{"compound": "Ti4AuAlN2", "space_group": "#187", "method": "ML-HSE", "estimated Eg [eV]": 0.00}
{"compound": "Ca5Ge3In2O10", "space_group": "#12", "method": "ML-HSE", "estimated Eg [eV]": 1.88}